Output of a DFT surrogate for known or invented materials (not first-principles results).

According to ML-HSE06 with spin–orbit coupling, the InP/GaAs1−xSbx (x = 0.1875) interface, (110) orientation, at the in-plane lattice constant of InP (remark: this method failed a lab check) has a ΔEc (GaAs0.8125Sb0.1875 relative to InP) of -0.21 eV.
According to ML-HSE06 with spin–orbit coupling, In0.375Al0.25Ga0.375As0.1875Sb0.8125/In0.625Al0.375As0.8125Sb0.1875 on GaP0.125Sb0.875(001) (remark: this method failed a lab check) has a ΔEc (In0.625Al0.375As0.8125Sb0.1875 relative to In0.375Al0.25Ga0.375As0.1875Sb0.8125) of -0.40 eV.
At the ML-HSE06 with spin–orbit coupling level, the ZnxCd1−xSe (x = 0.5625)/In0.75Ga0.25As0.3125P0.6875 interface, (001) orientation, at the in-plane lattice constant of InP (remark: this method failed a lab check) shows a ΔEc (In0.75Ga0.25As0.3125P0.6875 relative to Zn0.5625Cd0.4375Se) of -0.10 eV.
At the ML-HSE06 with spin–orbit coupling level, the AlxGa1−xP (x = 0.9375)/GaP interface, (001) orientation, at the in-plane lattice constant of GaAs (remark: this method failed a lab check) shows a ΔEc (GaP relative to Al0.9375Ga0.0625P) of 0.30 eV.
At the ML-HSE06 with spin–orbit coupling level, the InP/ZnS1−xTex (x = 0.5625) interface, (001) orientation, at the in-plane lattice constant of Ge (remark: this method failed a lab check) shows a ΔEc (ZnS0.4375Te0.5625 relative to InP) of 0.66 eV.
According to ML-HSE06 with spin–orbit coupling, the AlxGa1−xAs (x = 0.3125)/InAs interface, (001) orientation, at the in-plane lattice constant of In0.49Ga0.51As (remark: this method failed a lab check) has a ΔEc (InAs relative to Al0.3125Ga0.6875As) of -0.68 eV.
At the ML-HSE06 with spin–orbit coupling level, the Al0.5625Ga0.4375As0.9375Sb0.0625/Sn interface, (001) orientation, at the in-plane lattice constant of GaAs (remark: this method failed a lab check) shows a ΔEc (Sn relative to Al0.5625Ga0.4375As0.9375Sb0.0625) of -0.32 eV.
At the ML-HSE06 with spin–orbit coupling level, the In0.5625Al0.4375As0.4375P0.5625/In0.4375Ga0.5625As0.4375Sb0.5625 interface, (001) orientation, at the in-plane lattice constant of MgS0.5Se0.5 (remark: this method failed a lab check) shows a ΔEc (In0.4375Ga0.5625As0.4375Sb0.5625 relative to In0.5625Al0.4375As0.4375P0.5625) of -0.32 eV.
According to ML-HSE06 with spin–orbit coupling, the GaAs1−xSbx (x = 0.6875)/InAs interface, (001) orientation, at the in-plane lattice constant of InP (remark: this method failed a lab check) has a ΔEc (InAs relative to GaAs0.3125Sb0.6875) of -0.74 eV.
At the ML-HSE06 with spin–orbit coupling level, the InxGa1−xSb (x = 0.25)/AlAs1−xSbx (x = 0.6875) interface, (001) orientation, at the in-plane lattice constant of InAs (remark: this method failed a lab check) shows a ΔEc (AlAs0.3125Sb0.6875 relative to In0.25Ga0.75Sb) of 0.32 eV.
At the ML-HSE06 with spin–orbit coupling level, the In0.0625Ga0.9375As0.75P0.25/InxGa1−xAs (x = 0.25) interface, (001) orientation, at the in-plane lattice constant of AlP0.75Sb0.25 (remark: this method failed a lab check) shows a ΔEc (In0.25Ga0.75As relative to In0.0625Ga0.9375As0.75P0.25) of -0.30 eV.
At the ML-HSE06 with spin–orbit coupling level, the InxGa1−xAs (x = 0.1875)/AlP1−xSbx (x = 0.375) interface, (001) orientation, at the in-plane lattice constant of GaP (remark: this method failed a lab check) shows a ΔEc (AlP0.625Sb0.375 relative to In0.1875Ga0.8125As) of -0.36 eV.
At the ML-HSE06 with spin–orbit coupling level, GaAs0.75Sb0.25/In0.25Al0.75As0.125Sb0.875 on InAs(001) (remark: this method failed a lab check) shows a ΔEc (In0.25Al0.75As0.125Sb0.875 relative to GaAs0.75Sb0.25) of 1.09 eV.
According to ML-HSE06 with spin–orbit coupling, the AlAs0.25P0.6875Sb0.0625/AlxGa1−xAs (x = 0.6875) interface, (001) orientation, at the in-plane lattice constant of GaAs (remark: this method failed a lab check) has a ΔEc (Al0.6875Ga0.3125As relative to AlAs0.25P0.6875Sb0.0625) of 0.48 eV.
At the ML-HSE06 with spin–orbit coupling level, AlAs0.3125P0.6875/In0.375Al0.625As on GaAs0.4375P0.5625(001) (remark: this method failed a lab check) shows a ΔEc (In0.375Al0.625As relative to AlAs0.3125P0.6875) of 0.21 eV.
According to ML-HSE06 with spin–orbit coupling, Si0.25Ge0.75/Si0.96875Sn0.03125 on Ge(001) (remark: this method failed a lab check) has a ΔEc (Si0.96875Sn0.03125 relative to Si0.25Ge0.75) of -0.63 eV.
According to ML-HSE06 with spin–orbit coupling, the In0.5Ga0.5As0.9375Sb0.0625/AlAs1−xPx (x = 0.8125) interface, (001) orientation, at the in-plane lattice constant of InP (remark: this method failed a lab check) has a ΔEc (AlAs0.1875P0.8125 relative to In0.5Ga0.5As0.9375Sb0.0625) of 0.29 eV.
According to ML-HSE06 with spin–orbit coupling, the Al0.5Ga0.5P0.5625Sb0.4375/In0.3125Ga0.6875As0.3125P0.6875 interface, (001) orientation, at the in-plane lattice constant of Si0.5625Ge0.4375 (remark: this method failed a lab check) has a ΔEc (In0.3125Ga0.6875As0.3125P0.6875 relative to Al0.5Ga0.5P0.5625Sb0.4375) of 0.02 eV.
According to ML-HSE06 with spin–orbit coupling, the GaAs1−xSbx (x = 0.5)/In0.375Al0.1875Ga0.4375As interface, (001) orientation, at the in-plane lattice constant of InP (remark: this method failed a lab check) has a ΔEc (In0.375Al0.1875Ga0.4375As relative to GaAs0.5Sb0.5) of -0.24 eV.
At the ML-HSE06 with spin–orbit coupling level, the Cd0.5Mg0.5S0.6875Te0.3125/In0.25Al0.625Ga0.125As0.3125Sb0.6875 interface, (001) orientation, at the in-plane lattice constant of InP (remark: this method failed a lab check) shows a ΔEc (In0.25Al0.625Ga0.125As0.3125Sb0.6875 relative to Cd0.5Mg0.5S0.6875Te0.3125) of 0.56 eV.
According to ML-HSE06 with spin–orbit coupling, Al0.125Ga0.875As/Si0.96875Ge0.03125 on GaAs(110) (remark: this method failed a lab check) has a ΔEc (Si0.96875Ge0.03125 relative to Al0.125Ga0.875As) of -0.46 eV.
According to ML-HSE06 with spin–orbit coupling, the InAs1−xPx (x = 0.5625)/GaAs1−xSbx (x = 0.5) interface, (110) orientation, at the in-plane lattice constant of InP (remark: this method failed a lab check) has a ΔEc (GaAs0.5Sb0.5 relative to InAs0.4375P0.5625) of 0.30 eV.
At the ML-HSE06 with spin–orbit coupling level, Si0.46875Ge0.40625Sn0.125/GaAs0.3125P0.6875 on Ge(001) (remark: this method failed a lab check) shows a ΔEc (GaAs0.3125P0.6875 relative to Si0.46875Ge0.40625Sn0.125) of 0.15 eV.
At the ML-HSE06 with spin–orbit coupling level, ZnS0.25Te0.75/Cd0.75Mg0.25Se on InP(110) (remark: this method failed a lab check) shows a ΔEc (Cd0.75Mg0.25Se relative to ZnS0.25Te0.75) of -0.77 eV.